Properties predicted by machine learning (not first-principles results):

ML-r2SCAN+U predicts that trigonal KZnCo₂Ni₂SeO₁₂ in P3̄1c has a vibrational free energy F_vib at T = 1000 K of -177 meV per atom.
ML-r²SCAN predicts that monoclinic LiScGe₂O₆ in C2/c has an E_g (r2SCAN, no SOC) of 4.50 eV.
ML-r2SCAN+U gives triclinic BaRuHg₂F₈ in P1̄ a longitudinal wave speed c_L of 2.95 km/s.
ML-r²SCAN predicts that monoclinic NaVOF₄ in P2₁/c has a zero-point vibrational energy (ZPVE) of 60.4 meV per atom.
ML-r²SCAN gives tetragonal Sc₁₇Ti₁₈N₃₆ in I4̄m2 a crystal density of 4.78 g/cm^3.
ML-HSE06 predicts that Mg substituting for In (Mg_In) in monoclinic Mn₃In₁₆SnO₂₈ in Pc (remark: further charges may be stable) has an E_c − ε(-1/0) of 0.99 eV.
ML-r²SCAN gives monoclinic Hg₆Ti₂O₇ in C2/m a m*_pol (electron) of 0.59 mₑ.
ML-r²SCAN gives orthorhombic Mg₅PtV₂ in Pbam an average imaginary part of the interband relative permittivity (800–2500 nm) of 42.6.
ML-r²SCAN predicts that cubic CuZr₇ in Fm3̄m has a resistivity–mean free path product (ρλ) of 10.6 ×10⁻¹⁶ Ω m².
ML-r2SCAN+rVV10 shifted to the HSE06 gap gives tetragonal KRb₂Mg₂Cl₇ in I4/mmm a direct absorption edge (α = 1 μm⁻¹) of 6.54 eV.
ML-r²SCAN gives monoclinic LiInAs₂O₇ in P2₁/c a crystal density of 4.36 g/cm^3.
ML-r²SCAN predicts that a neutral O monovacancy (V_O) in rhombohedral La₆TlO₁₂ in R3̄ (O-rich conditions) has a formation energy without structural relaxation of 1.24 eV.